{"formula": "C3H10I3NO3Pb", "sg": "C2", "xc": "ML-r2SCAN+rVV10", "m_h* [mₑ]": 0.6}
{"formula": "ordered Zn0.2Cd0.8Se", "sg": "I-4m2", "xc": "ML-HSE06 with spin-orbit coupling where it matters, averaged at 300 K, over all directions", "average hole effective mass (HSE06) [mₑ]": 0.7}
{"formula": "EuTiSbO6", "sg": "P312", "xc": "ML-r²SCAN", "m_h* [mₑ]": 4}
{"formula": "C20H18N2O2S2", "sg": "P-1", "xc": "ML-r2SCAN+rVV10", "m_h* [mₑ]": 7}
{"formula": "C10H30N4NiO6", "sg": "P-1", "xc": "ML-r2SCAN+rVV10", "m_h* [mₑ]": 22}
{"formula": "Ge2IrBrCl3O3F2", "sg": "Imm2", "xc": "ML-r2SCAN+rVV10", "m_h* [mₑ]": 2.3}
{"formula": "AgHg4F10", "sg": "C2/m", "xc": "ML-r²SCAN", "m_h* [mₑ]": 6}
{"formula": "BeP2", "sg": "Pna21", "xc": "ML-r²SCAN", "m_h* [mₑ]": 0.5}
{"formula": "B6H10", "sg": "Cmc21", "xc": "ML-r²SCAN", "m_h* [mₑ]": 3.2}
{"formula": "CaPtO2Cl2", "sg": "P-3m1", "xc": "ML-r2SCAN+rVV10, without spin-orbit coupling, averaged at 300 K", "average effective mass of holes [mₑ]": 2.2}
{"formula": "CaCd4O5", "sg": "I4/m", "xc": "ML-r²SCAN", "m_h* [mₑ]": 1.2}
{"formula": "Ca2MgZnP2F2", "sg": "Cmcm", "xc": "ML-r²SCAN", "m_h* [mₑ]": 0.6}